Surrogate-model predictions

ML-HSE06 hybrid DFT run on monoclinic ZrO2 (space group P21/c), interstitial F next to interstitial Mn finished: pairing energy ((F(i)–Mn(i))^0 from F(i)^-1 + Mn(i)^+1, > 0 is attractive) = 0.57 eV